Machine-learning estimates, not calculations

According to ML-predicted HSE06, interstitial N paired with Al replacing Hf in baddeleyite-type hafnium oxide (remark: shallow levels aren't counted) has a (0/+1) charge transition level above the VBM of 2.59 eV.
According to ML-predicted HSE06, Te on Si's site next to interstitial F in 4H-SiC (space group P63mc) (remark: shallow levels aren't counted) has a (−1/+1) charge transition level above the VBM of 2.65 eV.